According to an ML model of the study of adsorption in HSE06+D4 (starting from r²SCAN's structures), a (100)-oriented La2BaSe4 surface (I-42d, #122) has a S* adsorption energy ΔE_ads (hybrid DFT, HSE06+D4) of -0.45 eV.

At the ML model of the study of adsorption in HSE06 (starting from r²SCAN's structures) level, a (001)-oriented Co3W surface (Pmmn, #59) shows an E_ads of CO (HSE06) of -2.01 eV.

According to an ML model of the study of adsorption in HSE06 (starting from r²SCAN's structures), a (001)-oriented Al7Pt3 surface (C2/m, #12) has a H adsorption energy (HSE06) of -0.39 eV.

At the ML model of the study of adsorption in HSE06 (starting from r²SCAN+rVV10's structures) level, the (110) surface of MgGaSnS4 (Imma) shows an O adsorption energy (HSE06) of 1.32 eV.

According to ML-r2SCAN, a (100)-oriented YCa3B24 surface (Cmmm, #65) has a r²SCAN adsorption energy of OOH of 1.27 eV.

At the ML-r2SCAN level, a (001)-oriented Al3ZnMn2 surface (P4/mmm, #123) shows an adsorption energy E_ads of H at the r2SCAN level of -0.34 eV.

According to ML-r2SCAN, a (211)-oriented Ti3V4GeBi2Sb2 surface (Im-3m, #229) has an adsorption energy E_ads of H at the r2SCAN level of -1.00 eV.

At the ML model of the study of adsorption in HSE06+D4 (starting from r²SCAN's structures) level, a (10-1)-oriented Nd2LiNaO6 surface (P2_1/c, #14) shows an E_ads of H2O (HSE06+D4) of -1.12 eV.

According to ML-RPBE, a (10-14)-oriented In6RuMg12 surface (R-3, #148) has a RPBE ΔE_ads(*H) of -0.32 eV.

At the ML model of the study of adsorption in HSE06 (starting from r²SCAN's structures) level, a (001)-oriented C20H14 surface (P-4, #81) shows a S adsorption energy (HSE06) of 0.57 eV.

At the ML model of the study of adsorption in HSE06 (starting from r²SCAN's structures) level, a (010)-oriented In3Rh6Pd surface (P2_1/m, #11) shows a H adsorption energy (HSE06) of -0.77 eV.

At the ML-RPBE level, a (103)-oriented AlZn2Ir surface (I4/mmm, #139) shows a RPBE ΔE_ads(*N) of 0.31 eV.

At the ML-r2SCAN level, a (001)-oriented Ru2BaGe2 surface (Fddd, #70) shows a r²SCAN adsorption energy of CO of -2.55 eV.

According to an ML model of the study of adsorption in HSE06+D4 (starting from r²SCAN's structures), a (010)-oriented TlSc3O6 surface (Cmc2_1, #36) has a H* adsorption energy ΔE_ads (hybrid DFT, HSE06+D4) of -1.34 eV.

At the ML-r2SCAN level, the (012) surface of Ti4Ge3Si (P21/m) shows a r²SCAN adsorption energy of OOH of 2.22 eV.

At the ML model of the study of adsorption in HSE06 (starting from r²SCAN+rVV10's structures) level, a (11-20)-oriented RhAuSe2 surface (R-3m, #166) shows a S adsorption energy (HSE06) of 0.04 eV.